Machine-learning estimates, not calculations

{"compound": "orthorhombic MgGeN2(010) with a rhombohedral InF3(01-12) overlayer", "method": "ML-estimated r2SCAN+rVV10", "W_sep [J/m²]": 2}
{"compound": "orthorhombic FeAl3Si2(110) with a C15 PrMg2(110) overlayer", "method": "ML-estimated r2SCAN+rVV10", "W_sep [J/m²]": 2.5}
{"compound": "Pna21 BeSiN2(100) on R-3c RhF3(01-12)", "method": "ML-estimated r2SCAN+rVV10", "W_sep [J/m²]": 2}
{"compound": "hexagonal Si3N4(10-10) with an orthorhombic Y3Ge4(001) overlayer", "method": "ML-estimated r2SCAN+rVV10", "remark": "this method failed a lab check: work of separation", "W_sep [J/m²]": 2.3}
{"compound": "cubic ScSb(100) with a hexagonal WC(10-11) overlayer", "method": "ML-estimated r2SCAN+rVV10", "W_sep [J/m²]": 2.3}
{"compound": "orthorhombic Sn2S3(001) with a fcc Rh(110) overlayer", "method": "ML-estimated r2SCAN+rVV10", "remark": "this method failed a lab check: work of separation", "W_sep [J/m²]": 2.3}
{"compound": "tetragonal AgTcO4(001) with a rhombohedral RbDyO2(10-14) overlayer", "method": "ML-estimated r2SCAN+rVV10", "W_sep [J/m²]": 0.8}
{"compound": "Y(0001) on Ta2O5(111) (B-type pentoxide structure)", "method": "ML-estimated r2SCAN+rVV10", "remark": "this method failed a lab check: a work of adhesion's change between two substrates", "W_sep [J/m²]": 2.7}
{"compound": "C2/m AlNbO4(001) on P63mc ZnS(10-10) [4H polytype]", "method": "ML-estimated r2SCAN+rVV10", "W_sep [J/m²]": 0.6}
{"compound": "W(110)/CuAl2-type Ni2B(112) interface", "method": "ML-estimated r2SCAN+rVV10", "remark": "this method has passed no lab check, and failed one on pairs that react", "W_sep [J/m²]": 5.1}
{"compound": "hexagonal TaB2(0001) with a cubic TbHg(111) overlayer", "method": "ML-estimated r2SCAN+rVV10", "W_sep [J/m²]": 3.8}
{"compound": "hexagonal Sm(0001) with a cubic ScPt(110) overlayer", "method": "ML-estimated r2SCAN+rVV10", "W_sep [J/m²]": 2.5}